Predictions of a model fitted to DFT for real and hypothetical materials:

compound & space group & system & method & remark & result \\
\hline
Tl(10-10) contact to 1L-GaTe & - & - & ML-r2SCAN+rVV10 & - & unrelaxed work of separation W_sep 0.3 J/m^2 \\
amorphous SiO2/HfO2 interface modified by an oxide layer of 75 at.% Th and 25 at.% Ca on a cation basis & - & - & ML-r²SCAN & a learned potential made the glass; this method failed a lab check; the HfO2 is largely crystalline & gate threshold voltage shift -0.54 V \\
amorphous Zn93Hf7 oxide & - & - & ML-r2SCAN+rVV10 & a learned potential made the glass & material density 6.0 g/cc \\
B8 C4 Nb5 V3 Zn1 & P6/mmm & - & ML-r²SCAN & - & electrical resistivity at 300 K 39 μΩ-cm \\
Au1 Mg2 Mn3 & Cmmm & (010) slab & ML-r²SCAN & - & γ_surf 1.2 J/m^2 \\
(PBr4)(IBr2) & P-421m & - & ML-r2SCAN+rVV10 & - & CBM effective mass 1.7 m_e \\
Al7 Ni1 Rh4 & P-3m1 & - & ML-r²SCAN & - & ħω_p 5.1 eV \\
Al1 As8 Si7 V8 & P-4m2 & - & ML-r²SCAN & - & ΔH_f -0.5 eV per atom \\
ZrGa on AlP(001) & - & - & ML-r2SCAN with HSE06 band edges & this method failed a lab check & barrier height Φ_Bn 0.5 eV \\
ScTaO4(010) (P2/c)/Ag2O3(110) (Fdd2) heterointerface & - & - & ML-r2SCAN+rVV10 with HSE06 band edges & - & VBM of ScTaO4 relative to Ag2O3 -0.4 eV \\
Ge/GaSb0.5As0.5 heterostructure (substrate: Si0.25Ge0.75(001)) & - & - & ML-HSE06+SOC & this method failed a lab check & VBM of Ge relative to GaAs0.5Sb0.5 0.0 eV \\
Al2 Ge1 Li1 P1 & R3m & - & ML-r2SCAN+rVV10 & - & modulus of rigidity (G) 48 GPa \\
Ag1 Ca3 Cu1 & P21/m & - & ML-r²SCAN & - & bulk modulus K 31 GPa \\
ordered Hf0.4Zr0.6Ru3 & F-43m & (110) slab & ML-r²SCAN & - & OH adsorption energy using the regularized-restored SCAN (r²SCAN) functional -1.8 eV \\
Fe2 O5 Se1 & P21/c & - & ML-r2SCAN+U & without LO-TO splitting & maximum zone-center phonon frequency (no LO-TO splitting) 844 cm⁻¹ \\
amorphous 87.7SiO2–7Y2O3–5.3MgO (mol%) & - & - & an ML model of a learned potential & - & mass density ρ_m 2.6 g/cc \\
ISbAg2 & Pmmn & (301) surface & ML-r²SCAN & - & E_vac − E_F 4.8 eV \\
amorphous AlLuO3 on top of GaN & - & - & ML-r2SCAN with hybrid band edges & a learned potential made the glass; this method failed a lab check & conduction band offset (AlLuO3 minus GaN) 1.9 eV \\
Er1 Rh3 Si2 & Cccm & (010) slab & ML-r²SCAN & - & E_vac − E_F 3.8 eV \\
a-Sc$_{20.9}$Si$_{15.3}$Al$_{3.1}$O$_{48.5}$N$_{12.1}$ & - & - & ML-r²SCAN & a learned potential made the glass & energy of formation per atom -2.9 eV per atom \\
RhBi5Pd2 & P-4m2 & (111) surface & ML-r²SCAN & - & E_vac − E_F 4.2 eV \\
MgRhCuZn & Pmmm & - & ML-r²SCAN & - & modulus of rigidity (G) 61 GPa \\
Ru2P–AlGaN2(000-1) interface & - & - & ML-r2SCAN with HSE06 band edges & this method failed a lab check & barrier height Φ_Bn 1.9 eV \\
Au1 Co1 S2 & P63/mmc & (11-22) slab & ML-r²SCAN & - & γ_surf 0.9 J/m^2 \\